Compound; Symmetry; Method; Highest plasma frequency ω_p in any direction [eV]
orthorhombic CoVTi; Amm2, #38; ML-DFT (r2SCAN); 1.82
ZrAgAl2; P4/mmm; ML-DFT (r2SCAN); 5.15
SrPd4AlSn2; R-3m; ML-DFT (r2SCAN); 6.44
Ba4ScCr3Pd24; P42/nnm; ML-DFT (r2SCAN); 2.51
monoclinic SnGePd2O2; Pm, #6; ML-DFT (r2SCAN); 3.91
tetragonal SnAg10Ga3Zn16; P-4m2, #115; ML-DFT (r2SCAN); 6.42
Ba5Mg5CuPd; P4/mmm; ML-DFT (r2SCAN); 3.46
monoclinic NbZr2Te6; C2/m, #12; ML-r2SCAN+rVV10; 3.32
tetragonal Pt8Pd4Y; I4/mmm, #139; ML-DFT (r2SCAN); 4.41
monoclinic Ru2Ca3Ge4; C2/m, #12; ML-DFT (r2SCAN); 3.42
ScTi2Ir9; P4/mmm; ML-DFT (r2SCAN); 5.59
orthorhombic Ga5Th; Immm, #71; ML-DFT (r2SCAN); 6.23
monoclinic Pd4NTe4; C2/m, #12; ML-r2SCAN+rVV10; 3.81
Y6Sc9Ni10Sn15; Cmcm; ML-DFT (r2SCAN); 2.77
triclinic NiBBi; P-1, #2; ML-DFT (r2SCAN); 5.55
tetragonal IrRh3Sr2Sb4; P-4m2, #115; ML-DFT (r2SCAN); 4.53